Machine-learning estimates, not calculations

ML-r²SCAN+rVV10 gives the hexagonal VB2(10-12)/monoclinic CuAl(001) interface a separation work of 3.66 J/m^2.

ML-r²SCAN+rVV10 predicts that the cubic BeS(110)/cubic CuI(110) interface has a separation work of 0.19 J/m^2.

ML-r²SCAN+rVV10 predicts that I4/mcm CuAl2(211) on P63/mmc Mg(10-11) has a separation work of 1.84 J/m^2.

ML-r²SCAN+rVV10 gives Pm-3m ZrRh3(111) on Fm-3m Co(111) a separation work of 4.14 J/m^2.

ML-r²SCAN+rVV10 predicts that the perovskite Ti3AlC(100)/monoclinic Ga2O3(100) interface (remark: this method failed a lab check: work of separation) has a separation work of 2.59 J/m^2.

ML-r²SCAN+rVV10 gives Fm-3m Al(100) on P63/mmc MoS2(0001) (remark: this method failed a lab check: work of separation) a separation work of 0.42 J/m^2.

ML-r²SCAN+rVV10 gives the bcc W(111)/rhombohedral Ba2NF(01-12) interface (remark: this method failed a lab check: work of separation) a separation work of 1.72 J/m^2.

ML-r²SCAN+rVV10 gives the CsCl-type NdHg(111)/rhombohedral La4Ti3O12(01-12) interface (remark: this method failed a lab check: work of separation) a separation work of 1.85 J/m^2.

ML-r²SCAN+rVV10 predicts that P21/m MoTe2(001) on I-42d ZnSnP2(110) (remark: this method failed a lab check: work of separation) has a separation work of 0.27 J/m^2.

ML-r²SCAN+rVV10 predicts that the cubic HfN(100)/rhombohedral LaCuO2(11-20) interface (remark: this method failed a lab check: work of separation) has a separation work of 1.62 J/m^2.

ML-r²SCAN+rVV10 predicts that the cubic TmAu(111)/CsCl-type LiTl(111) interface has a separation work of 2.1 J/m^2.

ML-r²SCAN+rVV10 predicts that the orthorhombic Ag3Sn(001)/trigonal SrMg2N2(0001) interface (remark: this method failed a lab check: work of separation) has a separation work of 1.13 J/m^2.